Machine-learning estimates, not calculations

ML-r²SCAN+rVV10 predicts that Bi3Se4(0001)/OsAl2(001) (remark: this method failed a lab check: work of separation) has a W_sep of 1.5 J/m².
ML-r²SCAN+rVV10 gives ZrC(100)/Ir2P(111) a W_sep of 3.5 J/m².
ML-r²SCAN+rVV10 predicts that Ti2GaC(0001)/InP(111)B (remark: this method failed a lab check: work of separation) has a W_sep of 3.8 J/m².
ML-r²SCAN+rVV10 gives Fd-3m LaPt2(110) on Pm-3m TmIn3(110) a W_sep of 2.6 J/m².
ML-r²SCAN+rVV10 predicts that P4/nmm NdSF(001) on Pbca ZnSb(100) has a W_sep of 0.5 J/m².
ML-r²SCAN+rVV10 gives Cmc21 Ag2GeS3(100) on P42/nmc ZrO2(101) a W_sep of 0.4 J/m².
ML-r²SCAN+rVV10 gives Bi3Se4(0001)/VRh3(100) a W_sep of 2.9 J/m².
ML-r²SCAN+rVV10 predicts that monoclinic MoO2(010)/FePt(101) has a W_sep of 1.4 J/m².
ML-r²SCAN+rVV10 predicts that the Zr(0001)/LaScO3(001) (orthorhombic perovskite type) interface (remark: this method failed a lab check: a work of adhesion's change between two substrates) has a W_sep of 2.1 J/m².
ML-r²SCAN+rVV10 gives CuGaSe2(110)/cubic GaN(110) a W_sep of 0.9 J/m².
ML-r²SCAN+rVV10 gives RuAl(110) on Ti-ended Ti3SiC2(0001) (312 MAX structure) (remark: this method has passed no lab check, and failed one on pairs that react) a W_sep of 4.9 J/m².
ML-r²SCAN+rVV10 predicts that Na(110)/ScTe(10-11) has a W_sep of 0.7 J/m².